Estimates, from a fitted model

Columns: ML-estimated fundamental band gap [electronvolts]; ML-estimated atomic volume Ω [Å³]; ML-estimated thermal conductivity k [W/mK]
LaH3Br6 [Fm-3m, #225] | 5.27, 25.8, 0.90
Ti0.9V0.1O2 | 2.80, 10.71, 4.19
NaI0.75F0.25 | 5.68, 28.3, 1.22
Hg3PSe4I0.85F0.15 | 2.18, 27.9, 0.343
CsGdCd0.89Zn0.11Se3 | 2.80, 31.3, 0.77
Y2Ni2Se2O3 | 0.95, 15.07, 3.36
TiIrGa0.2Sb0.8 | 1.39, 18.34, 6.7
CsSnI2Br0.44Cl0.56 [Pm-3m, #221] | 1.47, 42.3, 0.418
LiAlZnO3 [P-1, #2] | 5.17, 10.74, 7.1
CoH4N3BrC3Cl | 3.47, 13.96, 1.95
Sr3HfTe2S3 | 1.62, 28.6, 0.99
Rb0.65Cs0.35InCdS3 [Cmcm, #63] | 2.86, 28.2, 1.01
BaBeGa2S5 | 3.72, 21.8, 1.43
Ge0.26Pb0.9Se0.74O0.1 | 0.62, 27.4, 0.435
Mo0.26W0.74S0.71Se1.29 | 1.75, 19.49, 23.7
RbLaSiSe4 | 2.97, 30.0, 0.84